Neural-network predictions for possibly hypothetical materials (not simulated directly)

ML-r2SCAN+rVV10 with HSE06 band edges run on Fd-3m Ge(100) on Fddd Sc2Se3(001), fit 2 finished: valence-band offset (Ge minus Sc2Se3) = 1.06 eV
ML-r2SCAN run on Co3Ca3N5 (P-1) finished: elastic shear modulus = 48.7 GPa
ML-r2SCAN run on Hf2Ru2Rh (I4/mmm), (103) surface finished: surface formation energy = 2.51 J m-2
ML-BEEF-vdW, on RPBE's structures run on Cu2HgS3 (Imm2), (101) surface finished: BEEF-vdW adsorption energy of CO = -0.39 eV
ML-r2SCAN run on amorphous cobalt-iron-boron (48 at.% Co, 39 at.% Fe and 13 at.% B) (remark: a learned potential made the glass) finished: formation energy per atom = 0.04 eV/atom
ML-r2SCAN run on ZrThRa2O6 (P2_1/c) finished: formation energy per atom = -3.54 eV/atom
ML-r2SCAN run on Al2O3 covered by Ru3Ir, interfacial oxygen 7 nm⁻² (remark: a learned potential made the glass; this method failed a lab check) finished: effective metal work function = 6.11 eV
ML-r2SCAN run on Ga2AuMgLa (Imm2) finished: ω_p = 4.49 eV
ML-r2SCAN+rVV10 run on melt-quenched amorphous niobium-nitrogen-hydrogen (65 at.% Nb, 25 at.% N and 10 at.% H, 2.975 g/cm3) (remark: a learned potential made the glass) finished: formation energy per atom = -0.28 eV/atom
ML-HSE06 run on NaLaGa4S8 (Fddd), Co on Ga's site (remark: further charges may be stable) finished: (0/-) CTL above the VBM = 0.89 eV
ML-r2SCAN+rVV10 run on monolayer h-BN on TiN(110) finished: unrelaxed separation energy per unit area = 0.73 J m-2
an ML model of a dielectric-dependent hybrid with spin–orbit coupling run on β-Al0.75In0.25GaO3/β-AlGaO3 on β-Al0.5Ga1.5O3(001) (remark: this method failed a lab check) finished: conduction-band offset (β-AlGaO3 minus β-Al0.75In0.25GaO3) = 0.51 eV
ML-r2SCAN+rVV10 run on amorphous Sb17Sn13Ge5Te65 (remark: a learned potential made the glass) finished: Young's modulus of elasticity = 22.7 GPa
ML-r2SCAN run on Zr3Ge2N2 (R-3m), (10-11) surface finished: work function = 3.65 eV
ML-r2SCAN+D3 run on melt-quenched amorphous germanium-silicon-antimony-sulfur (23 at.% Ge, 21 at.% Si, 4 at.% Sb and 52 at.% S) (remark: a learned potential made the glass) finished: formation energy per atom = -0.35 eV/atom
ML-DD-RSH-CAM run on TlCuS (Pnma), S vacancy (remark: further charges may be stable) finished: (+/0) CTL above the VBM = 0.55 eV
ML-r2SCAN+rVV10 run on Si12H22Mg5O14 (P-1) finished: average electron effective mass = 2.37 m_e
ML-r2SCAN with hybrid band edges run on Hf0.6Ho0.4O1.8 gate dielectric on Si (remark: a learned potential made the glass; this method failed a lab check; 4f levels left out) finished: conduction-edge offset (Hf0.6Ho0.4O1.8 relative to Si) = 1.62 eV
an ML model of the study of a defect (r2SCAN, against HSE06's band edges) run on NbTaO4 (C2/m), interstitial iron (remark: further charges may be stable) finished: formation energy of the defect with the Fermi level at mid-gap, under growth conditions that favour it = 2.64 eV
ML-r2SCAN+rVV10 with HSE06 band edges run on GeS monolayer/Ag (111) interface (remark: this method failed a lab check) finished: n-type Schottky barrier = 0.90 eV
ML-r2SCAN+U run on Sc4Bi2O9 (Pbam), 300 K finished: lattice thermal conductivity without isotope scattering = 4.6 W/m·K
ML-r2SCAN run on HfSiO4 covered by Ta3Lu, interfacial oxygen 2 nm⁻² (remark: a learned potential made the glass) finished: unrelaxed interfacial separation energy per unit area = 2.59 J m-2
ML-r2SCAN run on Mn6RbGe2 (P4/mmm) finished: estimated E_gap = 0.00 eV
ML-r2SCAN with hybrid band edges run on Si0.6Mg0.4O1.6 gate dielectric on WSe2 monolayer (remark: a learned potential made the glass; this method failed a lab check) finished: conduction-edge offset (Si0.6Mg0.4O1.6 relative to WSe2) = 2.14 eV